compound  symmetry  theory  result
SrZrV2O8  I-4m2  ML-HSE06  electronic polarisability 18.9 Å³ per formula unit
C22H14Br2Cl4N6O2Zn  C2  ML-r²SCAN+rVV10 shifted to the HSE06 gap  Abbe number 16.1
SnWTeO5F2  Pba2  ML-r²SCAN shifted to the HSE06 gap  onset of direct absorption at 10 per μm 4.08 eV
Ra2CuAsO  Cmmm  ML-r2SCAN  vibrational free energy (50 K) 23.1 meV/atom